crystal, space group, case, method, remark, result
AlInFeTe2S2, #2, -, ML-r2SCAN, -, electron effective mass m* 3.8 m_e
amorphous Ca51Si31Co18 oxide, -, -, ML-r²SCAN+rVV10, a learned potential made the glass, per-atom formation energy -3.02 eV atom⁻¹
Li2EuHfF8, #82, -, ML-HSE06, -, estimated band-gap energy 3.13 eV
CaAl2Rh2(10-10) surface, #194, -, ML-r2SCAN, -, CH3 adsorption energy (r2SCAN) 0.24 eV
Mg4SrTe5(120) surface, #82, -, ML-r²SCAN+rVV10, -, ionization energy 5.71 eV
tetragonal GeO2(110) on trigonal Se(10-10), -, -, ML-r²SCAN+rVV10, this method failed a lab check, work of separation 0.36 J m-2
Y4MnCoBi2B2, #148, -, ML-r²SCAN+rVV10, -, modulus of rigidity 48.8 GPa
Li3CuO3, P42/mnm, -, ML-HSE06, -, electronic dielectric constant 3.89
lithium cesium tungstate, #9, -, ML-r2SCAN, -, static εr 5.63
CuBiHfS3, Cmcm, -, ML-r2SCAN, -, electronic dielectric constant 12.5
Li2InFeHg4Te8, #174, "lithium–mercury anti-site defect pair, charge: 0", ML-r²SCAN+rVV10, -, antisite pair formation energy (nearby sites) 0.09 eV
Be2Si5N8, P-42m, -, ML-HSE06, -, estimated band-gap energy 4.65 eV
ScAuO3, #57, "scandium vacancy hopping, ion charge: 3, path: the easiest", ML-HSE06 on a learned potential's paths, -, migration energy barrier 2.11 eV
Pt(111) on a ruthenium diboride-type OsB2(110) substrate, -, -, ML-r²SCAN+rVV10, this method failed a lab check, work of separation 4.14 J m-2
"hexagonal Ru(0001) contact to monoclinic Ta2O5(110), coincidence cell 3", -, -, ML-r²SCAN+rVV10 with HSE06 band edges, this method failed a lab check, n-type Schottky barrier 1.65 eV
rhombohedral BaTiF6(11-20) on tetragonal YPO4(100), -, -, ML-r²SCAN+rVV10, this method failed a lab check, work of separation 0.79 J m-2
YHgTe2(100) surface, #122, -, ML-r²SCAN+rVV10, -, E_surf 0.30 J m-2
NbBiO4, #14, -, ML-HSE06, -, estimated band-gap energy 3.66 eV
Ba3Sr3Nb2Bi4As14, #12, -, ML-r²SCAN+rVV10, -, Drude plasma frequency 1.79 eV
Gd3Ta2Te4NO12(001) surface, #4, from the bulk band edges, ML-r2SCAN, -, ionization energy 5.37 eV
BiScO4, Cmmm, interstitial H, ML-r²SCAN with HSE06 band edges, further charges may be stable, (1+/0) defect level above the top of the valence band 1.72 eV
GaAl5O9, #147, -, ML-r2SCAN, -, modulus of rigidity 154 GPa
trigonal TiS2(0001)/cubic LaP(100) heterointerface, -, -, ML-r²SCAN+rVV10 with HSE06 band edges, -, valence band offset of TiS2 with respect to LaP -0.21 eV
Na7Zn8CdOF23, P1, (001) surface, ML-r²SCAN+rVV10, -, E_surf 0.64 J m-2
1L-HfSe2/TiN(100) interface, -, -, ML-r²SCAN+rVV10, -, Wad (unrelaxed) 0.90 J m-2
Rb3VRhF9, #14, -, ML-r2SCAN, without LO-TO splitting, highest optical phonon frequency at Γ 609 cm^-1
ThZr2Co9, #166, -, ML-r2SCAN, -, modulus of rigidity 43.1 GPa
"silicon germanium oxynitride glass (Ge/(Si+Ge) = 0.11, N/(N+O) = 0.84)", -, -, ML-r²SCAN with HSE06's shift, a learned potential made the glass; this method failed a lab check, estimated Tauc-plot optical bandgap 4.31 eV
Zr2AlSi3(001) surface, #38, -, an ML model of the study of adsorption in HSE06 (starting from r²SCAN's structures), -, nitrogen adsorption energy calculated with the HSE06 hybrid functional -0.47 eV
YAl2PBr6, #36, -, ML-r²SCAN+rVV10, -, formation energy per atom -1.47 eV atom⁻¹
V3Pt/CdS(0001), -, -, ML-r2SCAN, -, interface energy E_int 0.59 J m-2
Cd2SnSe3F2, #62, 300 K, ML-r²SCAN+rVV10, -, lattice thermal conductivity κ_pure of isotopically pure material 1.24 W m-1 K-1